Machine-learning estimates for known or invented materials:

crystal & space group & theory & remark & result \\
\hline
amorphous 48.5ZrO₂–22.7Nb₂O₅–19.7La₂O₃–9.1Ta₂O₅ (mol%) & - & ML-DFT-r2SCAN & a learned potential made the glass & static dielectric constant 23 \\
La₂AsAg₂ & C2/m & ML-DFT-r2SCAN & - & plasma frequency 2.2 eV \\
amorphous Ge32Ga17Se51 & - & ML-r2SCAN+rVV10 & a learned potential made the glass & density 4.8 g/cm³ \\
ZrAg₂Sb₂ & P3̄m1 & ML-DFT-r2SCAN & - & plasma frequency 2.5 eV \\
Au (111) contact to 1L-WSSe (Se side down) & - & ML-r2SCAN+rVV10 with HSE06 band edges & this method failed a lab check & electron barrier 1.2 eV \\
interface of InAlAs (In fraction 0.625) with InP, (001) orientation, at the in-plane lattice constant of In₀.₃₇₅Al₀.₆₂₅As & - & ML-HSE06+SOC & this method failed a lab check & electron barrier from the first layer into the second -0.1 eV \\
MnTiO₄ & Pmn2₁ & ML-r2SCAN, quasi-harmonic to first order & - & mean linear thermal expansion at 300 K by r2SCAN 5 10⁻⁶/K \\
amorphous 64.2Ta₂O₅–33.3SiO₂–2.5La₂O₃ (mol%) & - & ML-DFT-HSE06 & a learned potential made the glass & estimated gap with tail states 4.8 eV \\